Machine-learning estimates, not calculations

When a BaSiF6(11-20) (R-3m)/Sr2NI(0001) (R-3m) junction is calculated with ML-r2SCAN+rVV10, the work of separation is 0.2 J/m².

When a Rh2P(100) (Fm-3m)/RbF(100) (Fm-3m) junction is calculated with ML-r2SCAN+rVV10 (remark: this method failed a lab check: work of separation), the work of separation is 0.61 J/m².

When a HfH2(101) (I4/mmm)/Nb5Ge3(211) (I4/mcm) junction is calculated with ML-r2SCAN+rVV10, the work of separation is 2.54 J/m².

We ran ML-r2SCAN+rVV10 on P63/mcm Zr5Al3C(0001) on P-3m1 SrZn2As2(0001) (remark: this method failed a lab check: work of separation) and found that its work of separation is 2.11 J/m².